Estimates, from a fitted model

# ML-estimated Young's modulus E [gigapascals]; ML-estimated atomic volume [Å³]; ML-estimated enthalpy of formation [eV/atom]; ML-estimated bulk modulus [gigapascals]
Ti3CrS2 = 215 14.7 -1.1 145
La0.7Ho2.3NbO7 = 194 13.5 -3.6 138
K3Li3Ti2S3O16 = 73 13.0 -2.3 45.8
Tm2Er2Lu2Si6O21 (C2/m) = 182 12.7 -3.6 160
TaFeSb0.95Bi0.05 (F-43m, no. 216) = 230 17.4 -0.26 165
GdInCo (P-62m, no. 189) = 101 21 -0.38 76
Fe3SiIn4 = 119 17.1 -0.04 96
P3H12BN = 13.6 11.0 -0.16 9.9
NiBMo = 385 10.3 -0.39 292